# ML estimates for known or invented materials (not calculations)

ML-hybrid DFT (HSE06) gives Cs2MgInBr6 (Fm-3m) an estimated energy band gap of 0.0 eV.